Machine-learning estimates, not calculations

Crystal, Method, Remark, Result
Pnma Cs2S(101) on P-31m SrSb2O6(10-11), surrogate r²SCAN+rVV10, -, work of separation (WoS) 0.47 J m⁻²
TaN(100) (Fm-3m) deposited on TiH2(112) (I4/mmm), surrogate r²SCAN+rVV10, -, work of separation (WoS) 2.67 J m⁻²
RbTbS2(10-11) (R-3m) deposited on AlGaN2(010) (Pmc2_1) [wurtzite (10-10)], surrogate r²SCAN+rVV10, -, work of separation (WoS) 0.64 J m⁻²
Im-3m Cr(110) on P63/mmc Tc(0001), surrogate r²SCAN+rVV10, -, work of separation (WoS) 5.23 J m⁻²
Sb(0001) on MoSi-ended Mo3Si(001) (A15 structure), surrogate r²SCAN+rVV10, "this method has passed no lab check, and failed one on pairs that react", interfacial cleavage energy 1.52 J m⁻²
NbPd3(101) (I4/mmm) deposited on SrS2(112) (I4/mcm), surrogate r²SCAN+rVV10, this method failed a lab check: work of separation, work of separation (WoS) 2.74 J m⁻²
Ba3SnO(110) (Pm-3m) deposited on Ge2Sb2Te5(0001) (P-3m1), surrogate r²SCAN+rVV10, this method failed a lab check: work of separation, work of separation (WoS) 0.83 J m⁻²
Pd(110) (Fm-3m) deposited on LaSb(100) (Fm-3m), surrogate r²SCAN+rVV10, -, work of separation (WoS) 2.75 J m⁻²
FeB(210) (Pnma) deposited on Pr2O2S(01-11) (P-3m1), surrogate r²SCAN+rVV10, this method failed a lab check: work of separation, work of separation (WoS) 1.28 J m⁻²
Cmcm CaAg(010) on P6422 TaSi2(10-10), surrogate r²SCAN+rVV10, -, work of separation (WoS) 2.11 J m⁻²
I4/mmm ZrAl3(101) on F-43m InP(110), surrogate r²SCAN+rVV10, this method failed a lab check: work of separation, work of separation (WoS) 1.85 J m⁻²
ThSe2(101) (Pnma) deposited on KDyS2(10-14) (R-3m), surrogate r²SCAN+rVV10, -, work of separation (WoS) 0.4 J m⁻²